Surrogate-model predictions

* CuInSe2 (110)/Sr3Ti2O7 (001) junction: ML-predicted r2SCAN+rVV10 separation work 0.62 J/m^2
* Fm-3m VH2(111) on Fm-3m NiSi2(110): ML-predicted r2SCAN+rVV10 separation work 2.06 J/m^2
* Fe (110)/Cu15Si4 (110) junction: ML-predicted r2SCAN+rVV10 separation work 3.61 J/m^2
* AlSb (111)B/Bi4Te3 (10-14) junction: ML-predicted r2SCAN+rVV10 separation work 0.93 J/m^2
* Ra (100)/YRh2 (110) junction: ML-predicted r2SCAN+rVV10 separation work 1.81 J/m^2
* NiSi (001)/TlInS2 (0001) junction: ML-predicted r2SCAN+rVV10 (remark: this method failed a lab check: work of separation) separation work 0.58 J/m^2
* Cmcm LaRh(010) on C2/m Nb6C5(021): ML-predicted r2SCAN+rVV10 separation work 2.38 J/m^2
* Im-3m Fe(110) on I4/m XeIF7(001): ML-predicted r2SCAN+rVV10 (remark: this method failed a lab check: work of separation) separation work 0.95 J/m^2